# Estimates from a network trained on simulations (not calculations)

* Zr8C7Te2 (space group P-3m1, No. 164): ML-r²SCAN ρ_calc 6.67 g cm⁻³
* Sc2HfTe5 (space group Cmcm, No. 63): ML-r²SCAN ρ_calc 5.89 g cm⁻³